Surrogate-model predictions

At the ML-predicted r2SCAN+rVV10 level, triclinic Bi4O7(010) covered by orthorhombic Pt3Ge2(100) (remark: this method failed a lab check: work of separation) shows a work of separation of 1.1 J/m².
According to ML-predicted r2SCAN+rVV10, P63/mmc PtSb(10-10) on P63/mmc V2AlC(0001) has a work of separation of 3.2 J/m².
At the ML-predicted r2SCAN+rVV10 level, tetragonal YVO4(110) covered by cubic MgCu2(100) (remark: this method failed a lab check: work of separation) shows a work of separation of 1.13 J/m².
According to ML-predicted r2SCAN+rVV10, orthorhombic MgSiN2(100) covered by cubic NbC(100) (remark: this method failed a lab check: work of separation) has a work of separation of 1.55 J/m².
At the ML-predicted r2SCAN+rVV10 level, Fm-3m Co2MnGa(100) on R-3m PdCoO2(01-15) shows a work of separation of 3.86 J/m².
According to ML-predicted r2SCAN+rVV10, trigonal SrSb2O6(11-20) covered by rhombohedral MgB9N(0001) has a work of separation of 3.27 J/m².
According to ML-predicted r2SCAN+rVV10, cubic MgAg(100) covered by cubic NbO(100) has a work of separation of 2.15 J/m².
According to ML-predicted r2SCAN+rVV10, P-3m1 CaZn2As2(0001) on I4/mmm Ba2ZrS4(001) has a work of separation of 0.72 J/m².
According to ML-predicted r2SCAN+rVV10, orthorhombic Ga(100) covered by tetragonal W2B(101) has a work of separation of 3.35 J/m².
According to ML-predicted r2SCAN+rVV10, rhombohedral B13C2(01-12) covered by tetragonal FePt(100) has a work of separation of 4.23 J/m².
At the ML-predicted r2SCAN+rVV10 level, Re(0001)/TiSi(110) (remark: this method has passed no lab check, and failed one on pairs that react) shows a work of separation of 3.81 J/m².
At the ML-predicted r2SCAN+rVV10 level, V(110)/VB(101) (remark: this method has passed no lab check, and failed one on pairs that react) shows a work of separation of 5.33 J/m².
According to ML-predicted r2SCAN+rVV10, orthorhombic Sc2S3(001) covered by cubic CoSi(110) (remark: this method failed a lab check: work of separation) has a work of separation of 0.93 J/m².
At the ML-predicted r2SCAN+rVV10 level, monoclinic BiVO4(11-1) covered by cubic Ag(111) (remark: this method failed a lab check: work of separation) shows a work of separation of 0.7 J/m².
According to ML-predicted r2SCAN+rVV10, tetragonal MgGeP2(101) covered by cubic VN(100) (remark: this method failed a lab check: work of separation) has a work of separation of 1.03 J/m².
According to ML-predicted r2SCAN+rVV10, orthorhombic ZrGe2(021) covered by tetragonal CoSn2(110) has a work of separation of 1.64 J/m².
According to ML-predicted r2SCAN+rVV10, cubic LaNi2(111) covered by rhombohedral Sb(0001) has a work of separation of 1.7 J/m².
At the ML-predicted r2SCAN+rVV10 level, Pm-3m Ti3AlC(100) on P-43m Cu3NbSe4(100) (remark: this method failed a lab check: work of separation) shows a work of separation of 2.04 J/m².
At the ML-predicted r2SCAN+rVV10 level, rhombohedral CuCrO2(11-20) covered by orthorhombic CaTi2O4(001) (remark: this method failed a lab check: work of separation) shows a work of separation of 2.56 J/m².
According to ML-predicted r2SCAN+rVV10, trigonal Hf2N2S(0001) covered by cubic ErMg(100) (remark: this method failed a lab check: work of separation) has a work of separation of 2.56 J/m².
According to ML-predicted r2SCAN+rVV10, cubic Ta(100) covered by cubic Cu3Au(100) has a work of separation of 3.89 J/m².
According to ML-predicted r2SCAN+rVV10, orthorhombic PtSi(100) covered by cubic Fe(111) has a work of separation of 4.3 J/m².
At the ML-predicted r2SCAN+rVV10 level, cubic GaSb(110) covered by cubic Pb(100) (remark: this method failed a lab check: work of separation) shows a work of separation of 0.59 J/m².
According to ML-predicted r2SCAN+rVV10, Tl(0001)/ZrN(110) (remark: this method has passed no lab check, and failed one on pairs that react) has a work of separation of 1.64 J/m².